# A fitted model's guesses (not calculations)

When NbPdNi2 (No. 160) is calculated with ML-DFT-r2SCAN, the resistivity–mean free path product along the best axis is 11.1 ×10⁻¹⁶ Ω m².

We ran ML-r2SCAN shifted to the HSE06 gap on ZrInSbNF7 (No. 166) and found that its α_dir(589 nm) is 0.0 per μm.

When CaIn5GaAu9 (No. 123) is calculated with ML-DFT-r2SCAN, the C44 is 13.1 GPa.

When La8C3N4 (C2/m) is calculated with ML-DFT-r2SCAN, the smallest eigenvalue of the unscreened plasma frequency tensor is 1.02 eV.

When Ga on Zn's site in CdZnTe2 (I-42d) (in the growth that favours it most) is calculated with ML-r2SCAN+rVV10 with HSE06 band edges (remark: further charges may be stable), the formation energy at the VBM for charge state 0 is 1.09 eV.

We ran ML-DFT-r2SCAN on PbSi2O5 (P21/c) and found that its C44 is 34.0 GPa.

We ran ML-DFT-r2SCAN on Ba8ZrTi3O16 (R3) and found that its vibrational free energy at 600 K is -99 meV atom⁻¹.

When zinc silicate (No. 12) is calculated with ML-DFT-HSE06, the predicted smallest direct gap is 4.58 eV.

When a vacancy on the Ag sublattice (VAg) in Ag2SiTe2S (No. 36) is calculated with ML-DFT-HSE06 (remark: further charges may be stable), the E_CBM - E(-1/0) is 1.21 eV.

We ran ML-DFT-r2SCAN on Y6BiSb3S2 (No. 2) and found that its N(E_F) is 0.299 per eV per atom.

When Sn6As2TeSe3 (C2/m) is calculated with ML-r2SCAN+rVV10, the imaginary part of the dielectric constant due to interband transitions at 1 eV is 11.3.

We ran ML-r2SCAN+rVV10 on Rh(111) on top of Pd2Si(0001) (Fe2P structure) (remark: this method failed a lab check) and found that its Young's contact angle is 67 °.

We ran ML-DFT-r2SCAN on ErPtPd4 (No. 160) and found that its V/N is 16.7 Å^3/atom.

We ran ML-r2SCAN+rVV10 on Cu2MgTe3 (No. 11) and found that its absorptance averaged over the solar spectrum in the opaque limit is 54.5 %.

We ran ML-r2SCAN+U on LaWF7 (No. 14) and found that its Pugh ratio (K/G) is 2.17.

We ran ML-r2SCAN+SOC on RbPdAsS4 (No. 140) and found that its conduction-band spin splitting is 0.0 meV.